Al8LaSr3 in #160 | ML-DFT (r2SCAN) | width of the hyperbolic frequency range: 0.000 eV
Pt7PdNi16La8 in #38 | ML-DFT (r2SCAN) | width of the hyperbolic frequency range: 0.000 eV
Pt6Ag2AlSr6 in #71 | ML-DFT (r2SCAN) | width of the hyperbolic frequency range: 0.000 eV
BaPd2GaSn in P4/nmm | ML-DFT (r2SCAN) | width of the hyperbolic frequency range: 0.000 eV
YCaAs2 in #166 | ML-DFT (r2SCAN) | width of the hyperbolic frequency range: 0.000 eV
NbWSi4 in #123 | ML-DFT (r2SCAN) | width of the hyperbolic frequency range: 0.000 eV
PdAl4La2As3 in #36 | ML-DFT (r2SCAN) | width of the hyperbolic frequency range: 0.002 eV
ZnRh4Ge6 in I-42m | ML-DFT (r2SCAN) | width of the hyperbolic frequency range: 0.001 eV
La2Pd3SiIn2 in #156 | ML-DFT (r2SCAN) | width of the hyperbolic frequency range: 0.000 eV
Ru3NiB2 in #193 | ML-DFT (r2SCAN) | width of the hyperbolic frequency range: 0.000 eV
CaMg2Tl5 in I4/mmm | ML-DFT (r2SCAN) | width of the hyperbolic frequency range: 0.000 eV
Sn6Ag3Ga3Mg8Ge6 in #65 | ML-DFT (r2SCAN) | width of the hyperbolic frequency range: 0.000 eV
Ti8SiGeW in #186 | ML-DFT (r2SCAN) | width of the hyperbolic frequency range: 0.000 eV
Ca2Au3 in Cmce | ML-DFT (r2SCAN) | width of the hyperbolic frequency range: 0.000 eV
Ru3LuB2 in #191 | ML-DFT (r2SCAN) | width of the hyperbolic frequency range: 0.000 eV
V3Cu7Sn7Mo2Ru15 in Amm2 | ML-DFT (r2SCAN) | width of the hyperbolic frequency range: 0.000 eV
CrW4 in #87 | ML-DFT (r2SCAN) | width of the hyperbolic frequency range: 0.000 eV
ZnCaBC in #139 | ML-DFT (r2SCAN) | width of the hyperbolic frequency range: 0.259 eV
Sc6IrSb2 in P-62m | ML-DFT (r2SCAN) | width of the hyperbolic frequency range: 0.000 eV
Sc7Ta6 in #28 | ML-DFT (r2SCAN) | width of the hyperbolic frequency range: 0.000 eV
ZnPt3Sc4 in #123 | ML-DFT (r2SCAN) | width of the hyperbolic frequency range: 0.000 eV
RhRu2PdSn2Nb2 in #119 | ML-DFT (r2SCAN) | width of the hyperbolic frequency range: 0.000 eV
Zn4CuY5 in #123 | ML-DFT (r2SCAN) | width of the hyperbolic frequency range: 0.000 eV
Cu2NiMn in #139 | ML-DFT (r2SCAN) | width of the hyperbolic frequency range: 0.000 eV